# Output of a DFT surrogate for known or invented materials (not calculations)

Crystal; Functional; Remark; Electron barrier from the first layer into the second [eV]
PbHf0.75Ti0.25O3/AgNbO3 on Ca0.5Pb0.5Zr0.5Ge0.5O3(001); an ML model of a dielectric-dependent hybrid + spin-orbit coupling; this method failed a lab check; -1.03
Ba0.5Pb0.5Hf0.75Ti0.25O3/LaAl0.75Lu0.25O3 on BaSn0.5Ge0.5O3(001); an ML model of a dielectric-dependent hybrid + spin-orbit coupling; this method failed a lab check; 2.00
YScO3/KTa0.5Nb0.5O3 on GdScO3(001); an ML model of a dielectric-dependent hybrid + spin-orbit coupling; this method failed a lab check; -3.32
junction between BaSnO₃ and AgTaO₃, coherently strained to (001)-oriented K₀.₅Ag₀.₅TaO₃; an ML model of a dielectric-dependent hybrid + spin-orbit coupling; this method failed a lab check; 0.67
junction between β-(Al₀.₃₇₅Ga₀.₆₂₅)₂O₃ and β-Al₀.₂₅In₀.₂₅Ga₁.₅O₃, coherently strained to (−201)-oriented β-Al₀.₂₅Ga₁.₇₅O₃; an ML model of a dielectric-dependent hybrid + spin-orbit coupling; this method failed a lab check; -0.50
junction between β-Al₀.₅In₀.₂₅Ga₁.₂₅O₃ and β-Al₀.₅In₀.₅GaO₃, coherently strained to (010)-oriented β-AlGaO₃; an ML model of a dielectric-dependent hybrid + spin-orbit coupling; this method failed a lab check; -0.38
junction between β-Al₀.₅In₀.₅GaO₃ and β-AlIn₀.₂₅Ga₀.₇₅O₃, coherently strained to (001)-oriented β-Ga₂O₃; an ML model of a dielectric-dependent hybrid + spin-orbit coupling; this method failed a lab check; 0.58
junction between NaSbO₃ and SrSnO₃, coherently strained to (001)-oriented K₀.₅Na₀.₅Ta₀.₅Nb₀.₅O₃; an ML model of a dielectric-dependent hybrid + spin-orbit coupling; this method failed a lab check; 1.57
junction between KNb₀.₅Sb₀.₅O₃ and AgNbO₃, coherently strained to (001)-oriented KNbO₃; an ML model of a dielectric-dependent hybrid + spin-orbit coupling; this method failed a lab check; -1.14
junction between KTaO₃ and AgTaO₃, coherently strained to (001)-oriented LaScO₃; an ML model of a dielectric-dependent hybrid + spin-orbit coupling; this method failed a lab check; 0.13
junction between β-Al₁.₂₅In₀.₂₅Ga₀.₅O₃ and β-(Al₀.₆₂₅Ga₀.₃₇₅)₂O₃, coherently strained to (001)-oriented β-AlGaO₃; an ML model of a dielectric-dependent hybrid + spin-orbit coupling; this method failed a lab check; 0.54
junction between BiGaO₃ and BiScO₃, coherently strained to (001)-oriented PbHf₀.₅Ge₀.₅O₃; an ML model of a dielectric-dependent hybrid + spin-orbit coupling; this method failed a lab check; 0.44